Learned estimates of DFT results for materials that may not exist (not calculations)

Task: estimate the ML-r²SCAN result for Au<sub>14</sub>Y<sub>6</sub>Cs (space group P4<sub>2</sub>/mcm, no. 132).
Answer: reflectance at 450 nm 44 %